# Predictions of a model fitted to DFT for possibly hypothetical materials

[ML-r2SCAN] Mg₈Cu₃Ge₂Pt₃ in Iba2: localized surface plasmon resonance quality factor −ε_1/ε_2 at 633 nm = 0.47
[ML-r2SCAN] Ga₂In₂Sn₇ in C2/m: localized surface plasmon resonance quality factor −ε_1/ε_2 at 633 nm = 1.16
[ML-r2SCAN] ScCa12Zn6 in Im-3: localized surface plasmon resonance quality factor −ε_1/ε_2 at 633 nm = 1.29
[ML-r2SCAN] Pt₃NiTa₆Hf₂ in Fmm2: localized surface plasmon resonance quality factor −ε_1/ε_2 at 633 nm = 0.09
[ML-r2SCAN] In₃Ni₂Sc in I4/mmm: localized surface plasmon resonance quality factor −ε_1/ε_2 at 633 nm = 0.10
[ML-r2SCAN] CuW₄Y₂P₃ in Pc: localized surface plasmon resonance quality factor −ε_1/ε_2 at 633 nm = 0.00
[ML-r2SCAN] Ba2Ni2Ge3 in C2/m: localized surface plasmon resonance quality factor −ε_1/ε_2 at 633 nm = 0.05
[ML-r2SCAN] Rh₃PtSn₂Ga₂Cd₈ in P4̄m2: localized surface plasmon resonance quality factor −ε_1/ε_2 at 633 nm = 0.20